# Machine-learning estimates for possibly hypothetical materials (not first-principles results)

Task: estimate the ML-r²SCAN+rVV10 result for a (010)-oriented ordered AlSb0.5As0.5 surface in Pmn2_1, no. 31.
Answer: E_vac − E_VBM 5.20 eV